Properties predicted by machine learning for known or invented materials

[ML-DFT (r2SCAN)] ZnHgBe₄P₄ (P4̄m2): shear modulus μ = 51 GPa
[ML-hybrid DFT (HSE06)] Ca2SbI (R-3m): predicted band gap = 1.72 eV
[ML-DFT (r2SCAN)] TlZr₂ScB₅ (101̄1) surface (P3̄m1): workfunction = 3.67 eV
[ML-r2SCAN+rVV10 with HSE06 band edges] TaO₂(110)/AlN(112̄0) (remark: this method failed a lab check): n-type Schottky barrier = 2.30 eV